Surrogate-model predictions

ML-estimated hybrid DFT (HSE06) gives the H_i–As_Hf pair in monoclinic hafnium dioxide a pair binding energy (isolated defects minus complex) for As_Hf′ + H_i′ → (As_Hf-H_i)′′ of 0.63 eV.